formula; theory; n-type Schottky barrier [eV]
Mo(110) on ZnTiO3(10−14) (ilmenite structure); ML-r2SCAN+rVV10 with HSE06 band edges; 1.12